Formula  Space group  Method  Effective LO phonon energy ħω_LO [meV]
Li3Cd2Ag9O8  P3c1  ML-DFT-r2SCAN  40.7
Ca2ZnSb2  Cmc21  ML-DFT-r2SCAN  22.1
Rb2As3  Fmmm, No. 69  ML-r2SCAN+rVV10 and r2SCAN  12.5
ScW2N5  C2  ML-DFT-r2SCAN  80.2
Sr2TiSi2O9  C2  ML-DFT-r2SCAN  54.0
C24H34N2O10  P-1, No. 2  ML-DFT-r2SCAN  49.2
BaAl2In2O7  R32  ML-DFT-r2SCAN  42.2
YAsO3  R3m, No. 160  ML-DFT-r2SCAN  65.6
BaSrAl2As2O2  P42/mnm, No. 136  ML-DFT-r2SCAN  37.5
AgAlIrO4  I-4  ML-DFT-r2SCAN  50.8
Be2SnSiSb4  I-4, No. 82  ML-r2SCAN+rVV10 and r2SCAN  30.3
ScPS4  P-1  ML-r2SCAN+rVV10 and r2SCAN  39.4
La2ScSbO7  Imma, No. 74  ML-DFT-r2SCAN  62.5
AlZnSiN3  P3, No. 143  ML-DFT-r2SCAN  98.2
Tl2SiAsO5  R-3m, No. 166  ML-r2SCAN+rVV10 and r2SCAN  32.7
Be2SnTiAs4  I-4, No. 82  ML-DFT-r2SCAN  36.0